Crystal; Space group; Functional; Estimated energy gap [eV]
Eu2F7Na; Cmmm, orthorhombic; ML-HSE; 4.76